| Compound | Symmetry | System | Method | Remark | Result |
|---|---|---|---|---|---|
| Ca$_4$IrO$_6$ | R$\bar{3}$c | - | ML-r²SCAN | - | mean linear thermal expansion at 300 K 12 ppm/K |
| glassy La$_{37.8}$Ti$_{5.2}$O$_{37.1}$N$_{20}$ | - | - | ML-r²SCAN+rVV10 | a learned potential made the glass | density 6.0 g/cm³ |
| LiNiCu$_2$ | Cmmm | (061) surface plane | ML-r²SCAN | - | work function 3.9 eV |
| Cs$_3$PO$_4$ (cesium orthophosphate) | Pnma | - | ML-r²SCAN | - | static dielectric constant 8 |
| RhGe$_{64}$ | R$\bar{3}$m | - | ML-r²SCAN | - | bulk modulus 70 GPa |
| MgPd/gallium phosphide (001) contact | - | - | ML-r²SCAN | - | interface energy 0.8 J/m² |
| amorphous C62H38 at 1.787 g/cm³ | - | - | ML-r²SCAN+rVV10 | a learned potential made the glass | formation energy 0.2 eV/atom |
| lanthanum monosulfide/beryllium telluride (001) contact | - | - | ML-r²SCAN with HSE06 band edges | this method failed a lab check | electron barrier 1.7 eV |